Within ML-DFT-r2SCAN, Ca2Al3In3Cu6O14 (space group P-3m1) is found to have an elastic shear modulus of 52 GPa. Within ML-DFT-r2SCAN, Na5RhO4 (space group P2/c, No. 13) is found to have an elastic shear modulus of 31 GPa. Within ML-DFT-r2SCAN, K2Sb3S6 (space group P63/mcm, No. 193) is found to have an elastic shear modulus of 11 GPa. Within ML-DFT-PBEsol, Ho6Sc2AlTc3Au3 (space group P63/mmc, No. 194) is found to have an elastic shear modulus of 34 GPa. Ti2MoIr (space group Fm-3m, No. 225) was studied in ML-DFT-r2SCAN, where its elastic shear modulus equals 92 GPa. Na24Mo11O45 (space group P1, No. 1) was studied in ML-DFT-r2SCAN, where its elastic shear modulus equals 18 GPa. Ba8Cr5O16 (space group C2/m) was studied in ML-r2SCAN+U, where its elastic shear modulus equals 50 GPa. Within ML-DFT-r2SCAN, Mg3Al4O9 (space group P1, No. 1) is found to have an elastic shear modulus of 98 GPa. Within ML-DFT-r2SCAN, La2Ru2Ga (space group C2/c, No. 15) is found to have an elastic shear modulus of 25 GPa. Nb6NiC4 (space group Cmcm) was studied in ML-DFT-r2SCAN, where its elastic shear modulus equals 142 GPa. ScHfNb4 (space group P-3m1, No. 164) was studied in ML-DFT-PBEsol, where its elastic shear modulus equals 31 GPa. Within ML-DFT-r2SCAN, La2ScTiS6 (space group P21/c) is found to have an elastic shear modulus of 37 GPa.